Estimated by a model fitted to DFT

crystal & functional & remark & work of separation [J/m²] \\
\hline
Cmcm TaB(010) on P63/mmc Mo2GaC(10-10) & ML-r2SCAN+rVV10 & - & 4.9 \\
hexagonal Be(0001) grown on monoclinic BiScO3(010) & ML-r2SCAN+rVV10 & this method failed a lab check: work of separation & 2.2 \\
fcc Ag(100) grown on cubic ZrIr3(111) & ML-r2SCAN+rVV10 & - & 3 \\
B2 TiTc(110) grown on hexagonal Ta2GaC(0001) & ML-r2SCAN+rVV10 & - & 5.6 \\
K(110)–VC(001) interface & ML-r2SCAN+rVV10 & this method has passed no lab check, and failed one on pairs that react & 0.8 \\
β-W(100) grown on columbite CaNb2O6(010) & ML-r2SCAN+rVV10 & this method failed a lab check: work of separation & 2.4 \\
cubic SrHg(111) grown on C15 YPt2(111) & ML-r2SCAN+rVV10 & - & 2.5 \\
fcc Pb(111) grown on trigonal La2O3(01-11) & ML-r2SCAN+rVV10 & this method failed a lab check: work of separation & 0.5 \\
W(110) on NbSi2(11−21) (C40 structure) & ML-r2SCAN+rVV10 & this method has passed no lab check, and failed one on pairs that react & 4.6 \\
P63mc AlN(0001)A on Pnma GdAlO3(001) & ML-r2SCAN+rVV10 & - & 2.9 \\
Ba(110) on ZrC(001) (rock salt structure) & ML-r2SCAN+rVV10 & this method has passed no lab check, and failed one on pairs that react & 1.1 \\
cubic CoSi(110) grown on hexagonal Sm(0001) & ML-r2SCAN+rVV10 & - & 3.2 \\